formula	space group	method	result
Ba8Ta2S11O2	P1	ML-r2SCAN and r2SCAN+rVV10	high-frequency dielectric constant ε_∞ 4.53
orthorhombic SrMn2O5	Pbcm, no. 57	ML-r2SCAN and r2SCAN+rVV10	high-frequency dielectric constant ε_∞ 5.58
cubic SrMo4S8	F-43m, no. 216	ML-r2SCAN and PBEsol+U	high-frequency dielectric constant ε_∞ 10.6
rhombohedral Ga2S3 (gallium sesquisulfide)	R-3, no. 148	ML-r2SCAN meta-GGA	r2SCAN high-frequency relative permittivity 6.09
Ag3SbS4	Pmn21	ML-r2SCAN meta-GGA	r2SCAN high-frequency relative permittivity 7.82
tetragonal NaBaAgSiO4	P-42c, no. 112	ML-HSE06 hybrid DFT	high-frequency dielectric constant ε_∞ 3.21
cubic CsBeF3	Pm-3m, no. 221	ML-r2SCAN meta-GGA	high-frequency dielectric constant ε_∞ 2.12
orthorhombic K2Co2(SO4)3	-	ML-HSE06, on the structure from r2SCAN+U	high-frequency dielectric constant ε_∞ 2.51
RbZnVO4	P21	ML-HSE06 hybrid DFT	high-frequency dielectric constant ε_∞ 2.88
rhombohedral Ba2NpScO6	R-3, no. 148	ML-HSE06 hybrid DFT	high-frequency dielectric constant ε_∞ 4.20
orthorhombic ordered Ba0.5Ca1.5Cu3Sn2BiS8	C222_1, no. 20	ML-r2SCAN and r2SCAN+rVV10	high-frequency dielectric constant ε_∞ 9.5
monoclinic Ca2AuTaO6	P2_1, no. 4	ML-HSE06, on the structure from r2SCAN+U	high-frequency dielectric constant ε_∞ 4.44
triclinic MnMoO4 (manganese(II) molybdate)	P-1, no. 2	ML-HSE06, on the structure from r2SCAN+rVV10	ε_∞ (HSE06) 4.13
monoclinic Tl2PbZrS4	C2/c, no. 15	ML-r2SCAN and r2SCAN+rVV10	high-frequency dielectric constant ε_∞ 9.2
hexagonal Sc2O2Se	P6_3/mmc, no. 194	ML-r2SCAN meta-GGA	r2SCAN high-frequency relative permittivity 6.45
orthorhombic La2ZrSe5	Pnma, no. 62	ML-HSE06 hybrid DFT	high-frequency dielectric constant ε_∞ 9.0
monoclinic Mo2O3(PO4)2	P2_1/m, no. 11	ML-r2SCAN meta-GGA	high-frequency dielectric constant ε_∞ 3.44
triclinic B8H12C8O	P-1, no. 2	ML-HSE06 hybrid DFT	high-frequency dielectric constant ε_∞ 3.05
monoclinic Sr2Pb3O8	C2/m, no. 12	ML-r2SCAN0	high-frequency dielectric constant ε_∞ 3.75
hexagonal Ca7Al2Ga8As2O19	P-6m2, no. 187	ML-r2SCANh	high-frequency dielectric constant ε_∞ 3.79
Rb3AcBi2O6	Cc	ML-r2SCAN meta-GGA	high-frequency dielectric constant ε_∞ 3.46
monoclinic CuCdAlSe3	Cm, no. 8	ML-HSE06 hybrid DFT	high-frequency dielectric constant ε_∞ 6.25
tetragonal WSnO4	I4_1/a, no. 88	ML-r2SCAN meta-GGA	r2SCAN high-frequency relative permittivity 5.25
Y6Zr2In2Te3SeS12	P1	ML-r2SCAN meta-GGA	r2SCAN high-frequency relative permittivity 7.26